Machine-learning estimates, not calculations

cubic SrHg(100) grown on orthorhombic WP₂(021); ML-predicted r²SCAN+rVV10; work of separation 2.43 J/m²
β-MoTe₂(001) grown on monoclinic Ba₂TiO₄(010); ML-predicted r²SCAN+rVV10 (remark: this method failed a lab check: work of separation); work of separation 0.33 J/m²
Pm-3m YZn(111) on P4/mmm TiAl(101); ML-predicted r²SCAN+rVV10; work of separation 2.81 J/m²
Im-3m W(111) on P6322 BaAl2O4(0001); ML-predicted r²SCAN+rVV10 (remark: this method failed a lab check: work of separation); work of separation 1.93 J/m²
cubic Cu₃Au(110) grown on trigonal MgBr₂(0001); ML-predicted r²SCAN+rVV10 (remark: this method failed a lab check: work of separation); work of separation 0.34 J/m²
tetragonal Ta₅Ge₃(110) grown on TiO₂(101) (I4₁/amd); ML-predicted r²SCAN+rVV10 (remark: this method failed a lab check: work of separation); work of separation 2.33 J/m²
interface between Ce(111) and corundum-structured Ga₂O₃(0001); ML-predicted r²SCAN+rVV10 (remark: this method failed a lab check: a work of adhesion's change between two substrates); work of separation 2.48 J/m²
tetragonal Nb₃Si₂(111) grown on trigonal SiTe₂(01-11); ML-predicted r²SCAN+rVV10; work of separation 2.95 J/m²
H-phase Ti₂AlN(0001) grown on cubic SrMg(100); ML-predicted r²SCAN+rVV10; work of separation 2.36 J/m²
Pm-3m YPd3(111) on Cmcm YGe(010); ML-predicted r²SCAN+rVV10; work of separation 2.52 J/m²
hexagonal Nb₂GaC(0001) grown on B2 HoHg(110); ML-predicted r²SCAN+rVV10; work of separation 3.35 J/m²
cubic PdCu₃(100) grown on tetragonal TaP(001); ML-predicted r²SCAN+rVV10; work of separation 4.34 J/m²
Pm-3m SrMg(100) on P63mc CdS(10-10); ML-predicted r²SCAN+rVV10 (remark: this method failed a lab check: work of separation); work of separation 1.72 J/m²
hexagonal Tc(0001) grown on orthorhombic Pd₃B(001); ML-predicted r²SCAN+rVV10; work of separation 3.95 J/m²
P63/mmc Zn(0001) on P63/mmc Ti3Al(10-10); ML-predicted r²SCAN+rVV10; work of separation 2.95 J/m²
TaN(11-20) (P-62m) grown on cubic AgBr(100); ML-predicted r²SCAN+rVV10 (remark: this method failed a lab check: work of separation); work of separation 0.57 J/m²
CaF2-type NiSi₂(111) grown on trigonal Ho₂O₂Se(0001); ML-predicted r²SCAN+rVV10 (remark: this method failed a lab check: work of separation); work of separation 2.01 J/m²
hexagonal NbN(10-10) grown on orthorhombic InGaN₂(010) [wurtzite (10-10)]; ML-predicted r²SCAN+rVV10 (remark: this method failed a lab check: work of separation); work of separation 1.61 J/m²
I4/m Ta4N5(100) on P4/nmm ZrS(001); ML-predicted r²SCAN+rVV10; work of separation 1.29 J/m²
tetragonal InPS₄(100) grown on hexagonal BeO(10-10); ML-predicted r²SCAN+rVV10; work of separation 0.25 J/m²
hexagonal InN(11-20) grown on orthorhombic Na₃AgO₂(110); ML-predicted r²SCAN+rVV10; work of separation 1.3 J/m²
Pm-3m NbRh3(100) on Pnnm CuSe2(101); ML-predicted r²SCAN+rVV10; work of separation 3.66 J/m²
CsCl-type ErMg(111) grown on cubic RhSi(110); ML-predicted r²SCAN+rVV10; work of separation 3.31 J/m²
body-centered cubic V(100) grown on cubic V₃Sn(100); ML-predicted r²SCAN+rVV10; work of separation 4.43 J/m²